* SnRbAs (space group #186): ML-r2SCAN+rVV10 shifted to the HSE06 gap RI at 589 nm 3.73
* EuKFr₂F₆ (space group #225): ML-r2SCAN m_h* (DOS) 26.4 m₀
* Se₂PtGe₄ (space group #12): ML-r2SCAN elastic modulus c66 40.6 GPa
* TaBa₃As₄ (space group #71): ML-r2SCAN+rVV10 reflectance at 450 nm 34.9 %